ML estimates for materials that may not exist (not simulated directly):

We ran an ML model of a dielectric-dependent hybrid + spin-orbit coupling on the interface of β-Al$_{1.25}$In$_{0.25}$Ga$_{0.5}$O$_3$ with β-Al$_{1.25}$In$_{0.5}$Ga$_{0.25}$O$_3$, coherently strained to (010)-oriented β-AlIn$_{0.25}$Ga$_{0.75}$O$_3$ (remark: this method failed a lab check) and found that its electron barrier from the first layer into the second is -0.37 eV. When F21 Li6 Mn1 Ru3 [Fm$\bar{3}$m, No. 225] is calculated with ML-r2SCAN+U and HSE06, the static permittivity is 7.1.